Surrogate-model predictions for real and hypothetical materials:

ScSi on a N-terminated diamond (100) substrate by ML-r²SCAN => interface energy 1.35 J/m²